# Machine-learning estimates for materials that may not exist (not calculations)

Pd(111) on Ta3N5(110) (pseudobrookite structure); ML-r2SCAN+rVV10 with HSE06 band edges; n-type SBH: 0.81 eV